# Machine-learning estimates for real and hypothetical materials

## (1$\bar{1}$0)-oriented ordered K$_2$Se$_{1.5}$S$_{1.5}$ surface [P1]
ML-r2SCAN+rVV10 results
surface energy: 0.31 J/m2

## a-Sb$_6$S$_{78}$Se$_{16}$
ML-r2SCAN+rVV10 results
remark: a learned potential made the glass
formation energy: 0.07 eV/atom

## InP$_{14}$H$_8$I$_2$Br$_3$ [P2/c]
ML-r2SCAN+rVV10 results
electron effective mass: 1.12 m_e

## Zr$_3$BaAl$_2$O [Amm2]
ML-r2SCAN meta-GGA results
shear modulus: 45.4 GPa